compound, symmetry, case, method, result
C10H10Br2N2O3, "R3m, no. 160", -, ML-r²SCAN, ion-clamped dielectric constant (r²SCAN) 2.8
hafnium mononitride, "Fm-3m, no. 225", (100) slab, ML-r²SCAN, meta-GGA (r2SCAN) adsorption energy for *H -0.7 eV